## Na10Zn4O9 (sodium zinc oxide) (space group P42/nmc)
ML-DFT-r2SCAN results
remark: without LO-TO splitting
highest-frequency Γ mode without LO–TO splitting: 584 1/cm

## Cs2SnSi3As6 (space group C2/c)
ML-DFT-r2SCAN results
hole effective mass m_h*: 0.89 m0

## La7Mg3Ga3SbIr4 (space group P3m1)
ML-DFT-r2SCAN results
plasma frequency: 2.07 eV

## In3AsS6 (space group C2/m), (110) surface
ML-DFT-r2SCAN results
surface energy γ: 0.20 J/m²

## PdS2 monolayer on a TiS2 electrode
ML-r²SCAN+rVV10 with HSE06 band edges results
remark: this method failed a lab check
electron Schottky barrier: 1.59 eV

## AlPSb (Sb content 31.25%)/AlPSb (Sb content 12.5%) interface, pseudomorphic on AlAs0.5625Sb0.4375(001)
ML-HSE06 + SOC results
remark: this method failed a lab check
valence band offset E_v(AlP0.6875Sb0.3125) − E_v(AlP0.875Sb0.125): 0.19 eV

## YIn3/6H-SiC(000-1) Schottky junction
ML-r²SCAN with HSE06 band edges results
remark: this method failed a lab check
electron Schottky barrier: 2.09 eV

## cubic NiMnSb(111)/cubic CaS(100)
ML-r²SCAN+rVV10 with HSE06 band edges results
remark: this method failed a lab check
electron Schottky barrier: 0.82 eV

## CaCN2 (space group I4/mcm), (1 1 2) slab
ML-DFT-r2SCAN results
ionization energy: 4.61 eV

## C10H11N3O (space group Cc)
ML-r²SCAN+rVV10 results
E_form: -0.08 eV per atom

## Hf-V-Pd compound Hf2VPd9 (space group P4/mmm), single V ↔ Pd site swap, charge: 0
ML-DFT-r2SCAN results
energy required to interchange two atoms on nearby lattice sites: 1.14 eV

## Pm-3m KMgH3(100) on P-4m2 AlGaAs2(100) [zincblende (110)]
ML-r²SCAN+rVV10 with HSE06 band edges results
valence band offset E_v(KMgH3) − E_v(AlGaAs2): -1.35 eV

## Mn3Ge7 (manganese germanide) (space group Im-3m), (0 0 1) slab
ML-DFT-r2SCAN results
work function: 4.45 eV

## C8H8N8O7 (space group Cm)
ML-PBE0 results
predicted VBM–CBM gap: 4.15 eV

## U(PO4)F (space group P21/c)
ML-DFT-HSE06 results
ε_inf: 3.12

## non-crystalline As42Sb58
an ML model of a learned potential results
mass density ρ_m: 5.65 g cm⁻³

## body-centered tetragonal In(101)/cubic Cu3Au(110) junction, coincidence cell 2
ML-r²SCAN+rVV10 results
remark: this method failed a lab check
work of separation W_sep: 2.32 J/m²

## Mn6SnSi2 (space group R-3m)
ML-DFT-r2SCAN results
predicted VBM–CBM gap: 0.00 eV

## HgBe4Te4Se (space group R3m), (11-20) slab
ML-r²SCAN+D4 results
surface energy γ: 0.39 J/m²

## non-crystalline SiO2-SrO (25 mol% SrO, balance SiO2)
ML-r²SCAN with HSE06's shift results
remark: a learned potential made the glass; this method failed a lab check
predicted Tauc gap energy E_T: 6.45 eV

## GaAs/In0.25Ga0.75P on GaAs0.9375Sb0.0625(001)
ML-HSE06 + SOC results
remark: this method failed a lab check
conduction band offset E_c(In0.25Ga0.75P) − E_c(GaAs): 0.25 eV

## InI3 (indium iodide) (space group R-3), missing In atom (v_In)
ML-r²SCAN+rVV10 with HSE06 band edges results
remark: further charges may be stable
ε(+1/0) − E_v: 0.93 eV

## Ta7Nb8IrC16 (tantalum niobium iridium carbide) (space group P-1)
ML-DFT-r2SCAN results
rigidity modulus: 204 GPa

## Gd2Rh4O9 (gadolinium rhodium oxide) (space group P42/mnm)
ML-DFT-r2SCAN results
predicted VBM–CBM gap: 0.64 eV